Surrogate-model predictions

crystal  method  remark  work of separation [J/m2]
film of hexagonal YB2(10-11) on orthorhombic TlF(100)  estimated r²SCAN+rVV10  this method failed a lab check: work of separation  0.8
film of MAX-phase Ti2AlN(0001) on orthorhombic Cs2S3(110)  estimated r²SCAN+rVV10  this method failed a lab check: work of separation  1.4
film of orthorhombic TiGe2(111) on TiSi2(010) (Cmcm)  estimated r²SCAN+rVV10  -  2.7
film of trigonal Zr5Te6(10-10) on tetragonal YPO4(100)  estimated r²SCAN+rVV10  this method failed a lab check: work of separation  0.5
film of hexagonal Hf(10-11) on cubic NiMnSb(110)  estimated r²SCAN+rVV10  -  3.3
La(111)/Si-terminated caesium chloride-structured RuSi(111) interface  estimated r²SCAN+rVV10  this method has passed no lab check, and failed one on pairs that react  3.4
film of tetragonal Mn2Au(110) on cubic Xe(111)  estimated r²SCAN+rVV10  this method failed a lab check: work of separation  0.2
film of cubic SrTl(100) on cubic ScPd3(100)  estimated r²SCAN+rVV10  -  2.9
film of tetragonal MoSi2(101) on tetragonal SrGa4(103)  estimated r²SCAN+rVV10  -  2
film of hexagonal SrPd5(0001) on bcc W(100)  estimated r²SCAN+rVV10  -  5
film of cubic IrP3(100) on cubic CaSe(100)  estimated r²SCAN+rVV10  -  0.5
film of rhombohedral AlF3(10-14) on cubic Ge(110)  estimated r²SCAN+rVV10  -  0.5